Neural-network predictions for possibly hypothetical materials

Calculations on TmBiTe3 in P21/m, monoclinic (at 300 K) with ML-DFT (r2SCAN) yield a κ_lat without phonon-isotope scattering of 1.38 W m⁻¹ K⁻¹.
Calculations on BaMoO4 (barium molybdate) in I41/a, tetragonal (at 300 K) with ML-DFT (r2SCAN) yield a κ_lat without phonon-isotope scattering of 2.56 W m⁻¹ K⁻¹.
Calculations on Sr5OS4 in I4, tetragonal (at 300 K) with ML-DFT (r2SCAN) yield a κ_lat without phonon-isotope scattering of 4.1 W m⁻¹ K⁻¹.
With ML-DFT (r2SCAN), we obtain for Li3Ga3N4 in R3m (at 300 K) a κ_lat without phonon-isotope scattering of 16.8 W m⁻¹ K⁻¹.